Machine-learning estimates, not calculations

{"formula": "Pm-3n Nb3Pt(111) on Pm-3m RuAl(100)", "xc": "ML-predicted r2SCAN+rVV10", "ideal work of separation (W_sep) [J/m^2]": 5.87}
{"formula": "LaRu2(100)/yttrium iodide (0001)", "xc": "ML-predicted r2SCAN+rVV10", "remark": "this method failed a lab check: work of separation", "ideal work of separation (W_sep) [J/m^2]": 0.55}
{"formula": "platinum tetrafluoride (010)/SiC2N4(111)", "xc": "ML-predicted r2SCAN+rVV10", "ideal work of separation (W_sep) [J/m^2]": 0.98}
{"formula": "LaPt2(110)/niobium monoboride (001)", "xc": "ML-predicted r2SCAN+rVV10", "ideal work of separation (W_sep) [J/m^2]": 3.71}
{"formula": "I4/mcm Mo5Ge3(101) on P4/mbm Hf3Ge2(110)", "xc": "ML-predicted r2SCAN+rVV10", "ideal work of separation (W_sep) [J/m^2]": 4.21}
{"formula": "HfPdSn(110)/potassium magnesium fluoride (110)", "xc": "ML-predicted r2SCAN+rVV10", "ideal work of separation (W_sep) [J/m^2]": 0.83}
{"formula": "fcc cobalt(110)/calcium(110)", "xc": "ML-predicted r2SCAN+rVV10", "ideal work of separation (W_sep) [J/m^2]": 2.68}
{"formula": "P-6m2 MoC(10-10) on Pm-3m PbTiO3(100)", "xc": "ML-predicted r2SCAN+rVV10", "remark": "this method failed a lab check: work of separation", "ideal work of separation (W_sep) [J/m^2]": 1.38}
{"formula": "copper disulfide (100)/c-BN(100)", "xc": "ML-predicted r2SCAN+rVV10", "remark": "this method failed a lab check: work of separation", "ideal work of separation (W_sep) [J/m^2]": 1.32}
{"formula": "VIr3(100)/calcium tungstate (101)", "xc": "ML-predicted r2SCAN+rVV10", "remark": "this method failed a lab check: work of separation", "ideal work of separation (W_sep) [J/m^2]": 1.13}
{"formula": "SrSn2As2(0001)/hafnium triselenide (001)", "xc": "ML-predicted r2SCAN+rVV10", "remark": "this method failed a lab check: work of separation", "ideal work of separation (W_sep) [J/m^2]": 0.38}
{"formula": "SnF3(111)/cubic hafnium oxide (111)", "xc": "ML-predicted r2SCAN+rVV10", "ideal work of separation (W_sep) [J/m^2]": 0.51}
{"formula": "Ti8C5(01-12)/TiW(110) [bcc (110)]", "xc": "ML-predicted r2SCAN+rVV10", "ideal work of separation (W_sep) [J/m^2]": 3.89}
{"formula": "germanium selenide (100)/cadmium oxide (100)", "xc": "ML-predicted r2SCAN+rVV10", "ideal work of separation (W_sep) [J/m^2]": 0.64}
{"formula": "Y3Ge5(001)/Co2FeAl(100)", "xc": "ML-predicted r2SCAN+rVV10", "ideal work of separation (W_sep) [J/m^2]": 4.57}
{"formula": "Na(110) on ZrO2(100) (polar orthorhombic hafnia structure)", "xc": "ML-predicted r2SCAN+rVV10", "remark": "this method failed a lab check: a work of adhesion's change between two substrates", "separation work [J/m^2]": 0.92}
{"formula": "P4/nmm HfSiS(001) on Pm-3m SrMg(110)", "xc": "ML-predicted r2SCAN+rVV10", "ideal work of separation (W_sep) [J/m^2]": 1.01}
{"formula": "HfRu(110)/zirconium trialuminide (001)", "xc": "ML-predicted r2SCAN+rVV10", "ideal work of separation (W_sep) [J/m^2]": 3.57}
{"formula": "HfSiS(001)/BaNbO3(100)", "xc": "ML-predicted r2SCAN+rVV10", "ideal work of separation (W_sep) [J/m^2]": 1.16}
{"formula": "niobium gallium carbide (0001)/zinc gallate (111)", "xc": "ML-predicted r2SCAN+rVV10", "remark": "this method failed a lab check: work of separation", "ideal work of separation (W_sep) [J/m^2]": 2.92}
{"formula": "niobium ditelluride (20-1)/vanadium pentoxide (001)", "xc": "ML-predicted r2SCAN+rVV10", "remark": "this method failed a lab check: work of separation", "ideal work of separation (W_sep) [J/m^2]": 0.32}
{"formula": "Sn(100) on Zr-ended SrZrO3(010) (orthorhombic perovskite structure)", "xc": "ML-predicted r2SCAN+rVV10", "remark": "this method failed a lab check: a work of adhesion's change between two substrates", "separation work [J/m^2]": 0.69}
{"formula": "Cu3Au(111)/iridium monosilicide (011) stack", "xc": "ML-predicted r2SCAN+rVV10", "remark": "this method has passed no lab check, and failed one on pairs that react", "separation work [J/m^2]": 2.89}
{"formula": "niobium gallium carbide (10-10)/ZrRu(110)", "xc": "ML-predicted r2SCAN+rVV10", "ideal work of separation (W_sep) [J/m^2]": 3.34}
{"formula": "calcium(001)/magnesium diboride (10−11) stack", "xc": "ML-predicted r2SCAN+rVV10", "remark": "this method has passed no lab check, and failed one on pairs that react", "separation work [J/m^2]": 1.71}
{"formula": "yttrium diboride (10-10)/silica(101) [P41212]", "xc": "ML-predicted r2SCAN+rVV10", "remark": "this method failed a lab check: work of separation", "ideal work of separation (W_sep) [J/m^2]": 2.88}
{"formula": "ZrRu(100)/vanadium tetrasulfide (010)", "xc": "ML-predicted r2SCAN+rVV10", "remark": "this method failed a lab check: work of separation", "ideal work of separation (W_sep) [J/m^2]": 4.38}
{"formula": "Zr5Te4(110)/Hf3Ge2(111)", "xc": "ML-predicted r2SCAN+rVV10", "ideal work of separation (W_sep) [J/m^2]": 1.97}
{"formula": "Au(111) on W2B(101) (CuAl2 structure)", "xc": "ML-predicted r2SCAN+rVV10", "remark": "this method has passed no lab check, and failed one on pairs that react", "separation work [J/m^2]": 3.27}
{"formula": "P42/mnm MoO2(001) on I4/m Ti5Se4(110)", "xc": "ML-predicted r2SCAN+rVV10", "ideal work of separation (W_sep) [J/m^2]": 1.51}
{"formula": "Im-3m Fe(110) on I-43m Pd16S7(110)", "xc": "ML-predicted r2SCAN+rVV10", "ideal work of separation (W_sep) [J/m^2]": 3.45}
{"formula": "NdCd(111)/RuGa2(001)", "xc": "ML-predicted r2SCAN+rVV10", "remark": "this method failed a lab check: work of separation", "ideal work of separation (W_sep) [J/m^2]": 2.59}